Estimates from a network trained on simulations for materials that may not exist (not calculations).

| compound | symmetry | functional | result |
|---|---|---|---|
| Cr2MgHfO6 | P21/c, No. 14 | ML-r²SCAN | hole effective mass mp* 8.8 m_e |
| AcYTe3 | Pnma | ML-r2SCAN+rVV10 | hole effective mass mp* 0.47 m_e |
| Cs3Na2Li3Al10Ag2S20 | I-4, No. 82 | ML-r2SCAN+rVV10 | hole effective mass mp* 7.7 m_e |
| boron sulfide | I213, No. 199 | ML-HSE06 with spin-orbit coupling where it matters, averaged at 300 K, over all directions | average hole effective mass (HSE06) 3.4 m_e |
| RbBiOS | P4/nmm, No. 129 | ML-r2SCAN+rVV10 | hole effective mass mp* 1.00 m_e |
| RbTlIn2Se4 | P4/nbm | ML-r2SCAN+rVV10 | hole effective mass mp* 0.85 m_e |
| GdFeF6 | P-31m | ML-r2SCAN+U+rVV10 | hole effective mass mp* 9.1 m_e |
| calcium zirconium selenide | R3m, No. 160 | ML-r2SCAN+rVV10, averaged at 300 K | ⟨mh*⟩ 0.56 m_e |
| Nb(HF2)F4 | C2/m, No. 12 | ML-r2SCAN+rVV10 | hole effective mass mp* 8.3 m_e |
| K3TmGe2O7 | P63/mcm, No. 193 | ML-r²SCAN | hole effective mass mp* 2.61 m_e |
| Ca3Mn5Tl6I2Br23 | P-1 | ML-r2SCAN+U+rVV10 | hole effective mass mp* 4.3 m_e |
| Sr2BiInO6 | C2 | ML-r²SCAN | hole effective mass mp* 2.56 m_e |
| Sr4BTaO8 | Aea2 | ML-r2SCAN+U | hole effective mass mp* 4.0 m_e |
| Ge4As2S | Fd-3m, No. 227 | ML-r2SCAN+rVV10 | hole effective mass mp* 0.34 m_e |
| RbS2InO8 | C2/m | ML-r²SCAN | hole effective mass mp* 4.1 m_e |
| InGaS2 | R3m | ML-r2SCAN+rVV10 | hole effective mass mp* 0.48 m_e |
| C6H8B2O4 | P-1, No. 2 | ML-r2SCAN+rVV10 | hole effective mass mp* 3.6 m_e |
| CsTb2CuH8 | R32, No. 155 | ML-r²SCAN | hole effective mass mp* 1.20 m_e |
| Zn13CdTe8Se2S4 | P21/m, No. 11 | ML-r²SCAN | hole effective mass mp* 0.54 m_e |
| Rb3TlY2Se6 | C2/m, No. 12 | ML-r2SCAN+rVV10 | hole effective mass mp* 1.14 m_e |
| lanthanum niobate | P21/c, No. 14 | ML-r²SCAN | hole effective mass mp* 3.7 m_e |
| C13H9CdNO4 | C2/c, No. 15 | ML-r2SCAN+rVV10 | hole effective mass mp* 7.7 m_e |
| Ba2ErV3O11 | P21/c, No. 14 | ML-r²SCAN | hole effective mass mp* 10.8 m_e |
| CsNa3TlCdBr7 | P-1, No. 2 | ML-r2SCAN+rVV10 | hole effective mass mp* 1.98 m_e |